A fitted model's guesses for materials that may not exist (not first-principles results).

Within ML-HSE06, N on Mg's site in Mg2Ga2PN5 (Pc) (remark: further charges may be stable) is found to have an E(0/−1) - E<sub>VBM</sub> of 2.25 eV.

Within ML-DD-RSH-CAM, In on Th's site in LiThBiTe (P-3m1) (remark: further charges may be stable) is found to have an E(0/−1) - E<sub>VBM</sub> of 0.28 eV.

Ca incorporated on the In sublattice in BaIn<sub>2</sub>O<sub>4</sub> (#11) was studied in ML-HSE06 (remark: further charges may be stable), where its E(0/−1) - E<sub>VBM</sub> equals 0.58 eV.

Within ML-r²SCAN with HSE06 band edges, Na vacancy in Li3NaSe2 (P-3m1) (remark: further charges may be stable) is found to have an E(0/−1) - E<sub>VBM</sub> of 0.52 eV.

Within ML-r²SCAN with HSE06 band edges, Li incorporated on the Sr sublattice in SrCuScSe<sub>2</sub>S (#63) (remark: further charges may be stable) is found to have an E(0/−1) - E<sub>VBM</sub> of 0.01 eV.

Se on Mo's site in WMoSe4 (Amm2) was studied in ML-HSE06 (remark: further charges may be stable), where its E(0/−1) - E<sub>VBM</sub> equals 0.72 eV.

Within ML-DD-RSH-CAM, Se vacancy in NaLa3In2Se8 (Cmc21) (remark: further charges may be stable) is found to have an E(0/−1) - E<sub>VBM</sub> of 2.29 eV.

An Au-site vacancy in Rb<sub>3</sub>AuPb<sub>4</sub> (#59) was studied in ML-HSE06 (remark: further charges may be stable), where its E(0/−1) - E<sub>VBM</sub> equals 0.43 eV.

Within ML-HSE06, Cl incorporated on the O sublattice in ordered NaW<sub>0.5</sub>Mo<sub>0.5</sub>O<sub>3</sub> (#14) (remark: further charges may be stable) is found to have an E(0/−1) - E<sub>VBM</sub> of 1.61 eV.

Within ML-r²SCAN+rVV10 with HSE06 band edges, N incorporated on the Se sublattice in AlSiSe<sub>3</sub> (#162) (remark: further charges may be stable) is found to have an E(0/−1) - E<sub>VBM</sub> of 0.71 eV.

Within ML-r²SCAN with HSE06 band edges, Zr incorporated on the La sublattice in orthorhombic lanthanum rhodate (remark: further charges may be stable) is found to have an E(0/−1) - E<sub>VBM</sub> of 1.98 eV.

In incorporated on the Te sublattice in scandium(III) telluride (#70) was studied in ML-r²SCAN with HSE06 band edges (remark: further charges may be stable), where its E(0/−1) - E<sub>VBM</sub> equals 0.48 eV.

Within ML-HSE06, a Ta-site vacancy in MnTaO<sub>4</sub> (#60) (remark: further charges may be stable) is found to have an E(0/−1) - E<sub>VBM</sub> of 0.87 eV.

N on S's site in W5Se4S6 (I4mm) was studied in ML-r²SCAN+rVV10 with HSE06 band edges (remark: further charges may be stable), where its E(0/−1) - E<sub>VBM</sub> equals 0.29 eV.

Within ML-r²SCAN with HSE06 band edges, B incorporated on the Si sublattice in CaSc<sub>2</sub>Si<sub>2</sub>O<sub>8</sub> (#2) (remark: further charges may be stable) is found to have an E(0/−1) - E<sub>VBM</sub> of 1.48 eV.

Within ML-HSE06, Te on the Sr site in SrP<sub>2</sub>TeO<sub>8</sub> (#14) (remark: further charges may be stable) is found to have an E(0/−1) - E<sub>VBM</sub> of 3.93 eV.